Machine-learning estimates for known or invented materials (not simulated directly)

When Ba2 Cu1 S5 Sn1 in Cmc2_1, no. 36 is calculated with ML-r²SCAN+rVV10, the compression modulus is 45.1 GPa. We ran ML-r²SCAN with HSE06 band edges on substitutional C on the O site (CO) in ordered Ga1.75Al0.25O3 in P-1, no. 2 (remark: further charges may be stable) and found that its E(0/+) - E_VBM is 2.51 eV. We ran ML-HSE06 on Hf1 K2 S6 Sc2 in C2/m, no. 12 and found that its estimated bandgap is 2.63 eV. We ran ML-r2SCAN on K2 O12 S4 Zn3 in P-1, no. 2 (T = 300 K) and found that its isotopically pure lattice thermal conductivity is 0.72 W/(m K). When Cs3 F2 O3 P1 in Fmm2, no. 42 (T = 300 K) is calculated with ML-r2SCAN, the isotopically pure lattice thermal conductivity is 0.54 W/(m K). When Fe2 Se3 in Cmc2_1, no. 36 (T = 300 K) is calculated with ML-r2SCAN, the isotopically pure lattice thermal conductivity is 2.70 W/(m K). When Cs2 F16 Pb2 Sr1 Tl2 in C2/c, no. 15 is calculated with ML-r2SCAN, the formation energy from the elements is -2.60 eV per atom. We ran ML-r²SCAN with HSE06 band edges on a Zr2Co/GaSb (110) stack (remark: this method failed a lab check) and found that its electron injection barrier is 0.26 eV. We ran ML-r²SCAN+rVV10 on amorphous lanthanum-indium-antimony-selenium (61 at.% La, 8 at.% In, 12 at.% Sb and 19 at.% Se) (remark: a learned potential made the glass) and found that its formation energy is -1.08 eV per atom. When Si on N's site in Ba2VN3 in Cmce is calculated with ML-HSE06 (remark: further charges may be stable), the E(-/0) - E_VBM is 1.49 eV. When Sn7PbSe2S14 in P1 is calculated with ML-r²SCAN+rVV10 (remark: without LO-TO splitting), the highest Γ-point phonon frequency is 341 cm-1. When Ti6BeB2Ru9 in P63/mmc is calculated with ML-r2SCAN, the compression modulus is 247 GPa. When C1 F1 Fr3 O3 in R-3c, no. 167 is calculated with ML-r2SCAN (remark: without LO-TO splitting), the highest Γ-point phonon frequency is 1431 cm-1. When Rh(001) on TeO2(100) (paratellurite structure) is calculated with ML-r²SCAN+rVV10 with HSE06 band edges, the electron injection barrier is 2.22 eV. We ran ML-r²SCAN+rVV10 on amorphous Ta80W20 oxide (remark: a learned potential made the glass) and found that its formation energy is -2.85 eV per atom. When F6 Ir1 Rb1 in R-3, no. 148 is calculated with ML-r2SCAN, the estimated bandgap is 0.46 eV.